At the ML-r2SCAN+rVV10 level, a (021)-oriented Pd2Zn5 surface [C2/c] shows a work function Φ of 4.51 eV.

According to ML-r2SCAN+rVV10, a (010)-oriented IrTa3 surface [P2_1/c] has a work function Φ of 4.51 eV.

According to ML-r2SCAN, the (10-10) surface of Ca3La4AuN3 [P-31m] has a work function Φ of 2.59 eV.

According to ML-r2SCAN, the (10-10) surface of MnTaN2 [P63/mmc] has a work function Φ of 4.27 eV.